Estimates, from a fitted model

Table. ML-estimated bulk modulus [GPa].
Pt(MnAs)2 | 92
TmAs5 | 62
W2P (#162) | 282
Li3Ca3Ti2Pd2F21 | 59
Rb(CoSb3)4 | 85
TbB2N2 | 153
Bi2GaSe4 (#166) | 42.8
Ge2Sc2Yb | 76